Estimates only: a machine-learned model predicted what each named method would give, and no value below is a calculation or measurement. Some random noise has been added.

Question: For Li in an interstitial position complexed with a Sr-for-Mo substitution in 2H-MoS2 (#194), what is the complex binding energy (energy released on pairing) for neutral defects in ML-predicted hybrid DFT (HSE06)? Answer: 1.7 eV.
For a complex of an O monovacancy and Zr at the Sr position (V_O–Zr_Sr) in tetragonal SrTiO3, the binding energy (positive if they attract) (between neutral defects) expected from ML-predicted hybrid DFT (HSE06) is -0.4 eV.
The entry for the complex formed by Ru on the Ce site and interstitial B in ceria (CeO2) (Fm-3m) records the ML-predicted hybrid DFT (HSE06) E_bind for neutral pair from neutral constituents (positive means attraction) as 2.35 eV.
For the pairing energy (positive means attraction) for neutral defects for the (C_Ga–Fe_Ga) defect complex in zinc-blende GaSb (F-43m, No. 216), the ML-predicted hybrid DFT (HSE06) value is about 0.6 eV.
Result for a pair made of Co at an interstitial site and Zr at an interstitial site in 3C-GaP, ML-predicted hybrid DFT (HSE06) level, binding energy of the complex for neutral defects (> 0 is attractive): 1.5 eV.
Property: pair binding energy for neutral defects (positive if bound); system: Ti on In's site next to W on In's site in bixbyite In2O3 (Ia-3); ML-predicted hybrid DFT (HSE06) value: -1.0 eV.
At the ML-predicted hybrid DFT (HSE06) level, the binding energy (positive if they attract) (between neutral defects) for a pair made of a chlorine dopant on an oxygen site and a phosphorus dopant on a zirconium site (Cl_O–P_Zr) in zircon-type ZrSiO4 is 3.6 eV.
With exchange and correlation described by ML-predicted hybrid DFT (HSE06), the E<sub>b</sub> (energy released on pairing) for neutral defects for a Mo<sub>Sc</sub>-Zr<sub>Sc</sub> pair in cubic scandium(III) oxide (Ia-3, No. 206) is about 0.1 eV.
According to ML-predicted hybrid DFT (HSE06), the E_bind for neutral defects (isolated defects minus complex) for the Co_i–Zn_i pair in gallium(III) antimonide (GaSb) equals 1.7 eV.
The ML-predicted hybrid DFT (HSE06) result for the complex binding energy for neutral pair from neutral constituents (positive means attraction) of the Sb–Au complex (Sb_As–Au_Al) in AlAs is about 0.56 eV.
The binding energy (positive if they attract) (between neutral defects) that ML-predicted hybrid DFT (HSE06) assigns to the Na$_\text{i}$–Zn$_\text{i}$ center in rutile SnO$_2$ (P4$_2$/mnm) is about 0.80 eV.
Modelling the Auᵢ–Mg(Ga) center in GaN (gallium mononitride) with ML-predicted hybrid DFT (HSE06), one finds that the binding energy of the complex (neutral pair from neutral constituents, energy released on pairing) is about 1.8 eV.
For the Zr_{Ge}–Ag_{i} pair in α-quartz GeO2, the pair binding energy for neutral defects (positive means attraction) expected from ML-predicted hybrid DFT (HSE06) is 1.02 eV.
If you need the binding energy (positive if they attract) (between neutral defects) for Se on C's site next to interstitial Mo in 4H-SiC (P63mc), ML-predicted hybrid DFT (HSE06) gives 0.5 eV.
In ML-predicted hybrid DFT (HSE06), the binding energy Eb (energy released on pairing) for neutral defects associated with a substitutional hydrogen impurity at the oxygen site complexed with a zirconium interstitial in cuprite (Cu2O) is 1.00 eV.
For a system consisting of Bi on O's site next to S on O's site in rhombohedral LaAlO3 (R-3c), the ML-predicted hybrid DFT (HSE06) association energy (positive means attraction) for neutral defects is about 0.6 eV.
According to ML-predicted hybrid DFT (HSE06), the binding energy Eb (isolated defects minus complex) for neutral pair from neutral constituents for the F_O–O_i pair in MgO equals about 5.4 eV.
As for the silicon–hafnium complex (Si_Ga–Hf_Zn) in indium gallium zinc oxide (InGaZnO4) (#10, chemically ordered alloy), the Eb (neutral defects, positive means attraction) with ML-predicted hybrid DFT (HSE06) comes out at -0.2 eV.
